Estimates, from a fitted model

For each compound: ML-estimated volume per atom V₀ [Å³]; ML-estimated energy of formation [eV per atom]; ML-estimated bulk modulus [GPa]; ML-estimated room-temperature thermal conductivity [W/(m K)]
Ti2Ga0.08Al0.92C0.408N0.392, 13.79, -0.9, 148, 25.8
SrCu3Br3N12, 18.02, 0.03, 23.3, 1.42
Ni7W, 11.32, -0.06, 223, 26.1
NbGe3Al3Ag4O12 (P-43n, #218), 14.16, -2.0, 103, 1.77
Ag5Ca2FSb5, 23.3, -0.57, 57, 6.3
CP3N4Br7, 25.8, -0.21, 10.0, 1.40
Cs3NdS3O12, 17.90, -2.2, 29.0, 0.94
Sm2MnBaO6, 13.77, -3.2, 132, 1.71
HNdO2, 12.18, -2.8, 94, 3.06
Ca2Cr2CuH2N2Cl, 13.37, -0.9, 75, 3.33
ordered Zn0.5Cd1.5SeCl2, 25.5, -1.1, 33.5, 0.91
Pb2MnSi2O7, 14.23, -2.3, 79, 1.63
K6Na2MnH24Mo6O36, 12.28, -1.6, 26.5, 1.40
HgH4B4(NS)2, 13.05, -0.46, 18.7, 2.66
Rb4Ta3Sb2F25, 17.04, -3.1, 16.4, 0.63
LaY5O9, 15.35, -3.9, 144, 4.98